Surrogate-model predictions

the TaN-terminated ditantalum nitride (−12−11)–lead(001) interface was studied in ML-r2SCAN+rVV10 (remark: this method has passed no lab check, and failed one on pairs that react), where its work of separation (WoS) equals 1.83 J/m2.